ordered VPdGa1.5Al0.5 (Cm)
functional: ML-r2SCAN
imaginary part of the interband dielectric function at 0.75 eV: 31

Zr3Mn2Co6GeSb4 (R3m)
functional: ML-PBEsol
maximum local moment m_max: 3.1 Bohr magnetons

Mg2Ga3Sn3 (P6/mmm)
functional: ML-r2SCAN
first (lowest) plasmon energy: 13 eV

intermetallic Cu2CeCd (P6_3/mmc)
functional: ML-r2SCAN
spin-orbit-corrected formation energy per atom: -0.2 eV/atom

strontium diboride (I4/mmm)
functional: ML-r2SCAN
min. plasma freq.: 1.5 eV

Zn3InGa3Ag8Pb (Immm)
functional: ML-r2SCAN
daylight transmittance of a 10 nm film: 19 %

La3AgSb4Ir2Pd (C2/m)
functional: ML-r²SCAN+rVV10
cell volume per atom: 24 Å³/atom

intermetallic Sc4MgAg5 (P4/mmm)
functional: ML-r2SCAN
fraction of incident sunlight absorbed by an opaque specimen: 38 %